Surrogate-model predictions for possibly hypothetical materials:

[ML-r2SCAN] 3C-Ag, isolated Pt solute atom: solution enthalpy referenced to the pure solute element = 0.0 eV
[ML-r2SCAN] a-W0.38Zn0.26Si0.23Sn0.13Ox (remark: a learned potential made the glass): static dielectric constant ε0 = 9
[ML-r2SCAN+rVV10] amorphous silicon tungsten oxynitride (Si0.59W0.41O0.637N1.182) (remark: a learned potential made the glass): Young modulus = 153 GPa
[ML-HSE06 on a learned potential's paths] K2Cu2TiS4 (space group P4_2/mcm), S(i) diffusion, path: the easiest: Em = 0.7 eV
[an ML model of the study of adsorption in HSE06 (starting from r2SCAN's structures)] AlGe2 (space group P6222), (0001) surface: HSE06 ΔE_ads(Cl) = -1.1 eV
[ML-r2SCAN+rVV10] Sr4BiAsO (space group I4mm): effective mass of electrons = 0.26 mₑ
[ML-r2SCAN] BaLaPd4GeSi3 (space group P4/nmm): estimated bandgap = 0.0 eV
[ML-r2SCAN] Ti2BiO(0 1 0) slab (space group Cmmm): surface formation energy = 0.3 J/m²